Surrogate-model predictions

| Crystal | Symmetry | Case | Method | Remark | Result |
|---|---|---|---|---|---|
| theta-Al2O3 | C2/m | C on O's site next to interstitial Cu | ML-HSE | shallow levels aren't counted | (5+/4+) transition level above the valence band 0.82 eV |
| orthorhombic HfO$_2$ (hafnium oxide) | #29 | magnesium dopant on a hafnium site neighboring manganese in an interstitial position | surrogate HSE | shallow levels aren't counted | (4-/5-) transition level above the valence band 6.02 eV |
| monoclinic zirconia | #14 | arsenic dopant on a zirconium site neighboring a chlorine dopant on an oxygen site | surrogate HSE | shallow levels aren't counted | (4+/2+) transition level above the valence band 0.3 eV |
| 4H-silicon carbide | #186 | lanthanum dopant on a carbon site neighboring beryllium in an interstitial position | ML-predicted HSE | shallow levels aren't counted | (+/-) transition level above the valence band 2.81 eV |